ML estimates:

tetragonal CaLa$_2$SnO (P4/mmm, #123); ML-DFT-PBEsol; resistivity at 300 K: 32.8 μΩ cm
cubic YPd$_2$Pb (Fm-3m, #225); ML-PBEsol+SOC; resistivity at 300 K: 59 μΩ cm